Surrogate-model predictions

surrogate HSE06 gives the nearest-neighbour configuration of La on the Hf sublattice and the Ba-on-Hf substitution in m-HfO2 a binding energy, neutral complex from neutral partners of 0.7 eV.

surrogate HSE06 predicts that N substituting C and migrating via a C vacancy in the -1 charge state in SiC (3C) has a migration enthalpy of 3.82 eV.